Estimated by a model fitted to DFT

[ML-r2SCAN] 3C-SiC, Mn(i) carrying total charge 0: rate-limiting migration barrier = 2.36 eV